Machine-learning estimates for possibly hypothetical materials (not first-principles results):

Task: estimate the ML-r2SCAN+rVV10 shifted to the HSE06 gap result for triclinic Ce$_4$ScBe$_3$Br$_8$O$_8$ (#2).
Answer: V$_d$ 14

Q: What does ML-r2SCAN+rVV10 give for Co3CuGa4 (R3)?
A: The SOC-corrected cohesive energy is 3.9 eV atom⁻¹.

Task: estimate the ML-r2SCAN+rVV10 result for tetragonal CaZnBi$_2$ (#139).
Answer: CIE L* 75

Q: What does ML-HSE give for orthorhombic K$_2$CdBr$_2$Cl$_2$ (#40)?
A: The estimated SOC-corrected minimum direct gap is 4.8 eV.

Task: estimate the ML-r²SCAN result for orthorhombic CdInGaS$_4$ (#74).
Answer: shear sound velocity 2.5 km s⁻¹

Q: What does ML-r²SCAN give for orthorhombic Cs$_6$Mg$_5$Au (#65)?
A: The smallest principal value of unscreened ħω_p is 1.9 eV.

Task: estimate the ML-r²SCAN result for orthorhombic VIrSi (#62).
Answer: slope of ln(magnetic moment) vs. ln(volume) 1.9

Q: What does ML-r2SCAN+rVV10 shifted to the HSE06 gap give for Cs2NaSbCl6 (P63/m)?
A: The E$_{onset}$ (direct absorption, α = 10/μm) is 4.3 eV.